Estimates for ideal, clean interfaces

estimated r2SCAN+rVV10 gives the cubic LuPd(100)/orthorhombic magnesium germanium nitride (100) interface (remark: this method failed a lab check: work of separation) a W_sep of 2.9 J/m².
estimated r2SCAN+rVV10 predicts that aluminum(111) bonded to rutile-type germanium dioxide (101) (remark: this method failed a lab check: a work of adhesion's change between two substrates) has a W_sep of 2.4 J/m².
estimated r2SCAN+rVV10 gives the cubic Cu3Au(110)/γ-Mg2GeO4(111) interface (remark: this method failed a lab check: work of separation) a W_sep of 1.7 J/m².
estimated r2SCAN+rVV10 gives the cubic Cu3Au(110)/rhombohedral Sr3P2O8(01-12) interface (remark: this method failed a lab check: work of separation) a W_sep of 0.9 J/m².
estimated r2SCAN+rVV10 gives the tetragonal dicobalt boride (101)/tetragonal dihafnium silicide (101) interface a W_sep of 4.3 J/m².
estimated r2SCAN+rVV10 predicts that the hexagonal tungsten carbide (10-10)/rhombohedral trinickel diselenide (01-12) interface has a W_sep of 1.7 J/m².
estimated r2SCAN+rVV10 gives the fluorite-type PtIn2(111)/tetragonal copper tungsten sulfide (001) interface (remark: this method failed a lab check: work of separation) a W_sep of 0.4 J/m².
estimated r2SCAN+rVV10 predicts that Ir(111) on Li2SiO3(100) (lithium metasilicate structure) (remark: this method failed a lab check: a work of adhesion's change between two substrates) has a W_sep of 0.6 J/m².
estimated r2SCAN+rVV10 gives R3m GeTe(11-20) on R-3m Sr2NBr(0001) a W_sep of 0.2 J/m².
estimated r2SCAN+rVV10 predicts that the hexagonal tungsten carbide (10-11)/rhombohedral NaInSe2(11-20) interface (remark: this method failed a lab check: work of separation) has a W_sep of 1.9 J/m².
estimated r2SCAN+rVV10 gives P-43m Cu3TaSe4(110) on F-43m AlP(100) a W_sep of 0.8 J/m².
estimated r2SCAN+rVV10 predicts that the rhombohedral nickel titanate (10-11)/ε-ZnO2H2(001) interface has a W_sep of 1.3 J/m².
estimated r2SCAN+rVV10 gives the MgCu2-type YPt2(100)/trigonal silicon ditelluride (0001) interface a W_sep of 2.1 J/m².
estimated r2SCAN+rVV10 gives Pt(001) on MgB2(10−11) (aluminium diboride structure) (remark: this method has passed no lab check, and failed one on pairs that react) a W_sep of 4.2 J/m².
estimated r2SCAN+rVV10 predicts that the tetragonal titanium trialuminide (101)/A15 tungsten(110) interface has a W_sep of 5.3 J/m².
estimated r2SCAN+rVV10 gives the trigonal tantalum hemicarbide (0001)/tetragonal bismuth oxybromide (001) interface (remark: this method failed a lab check: work of separation) a W_sep of 0.7 J/m².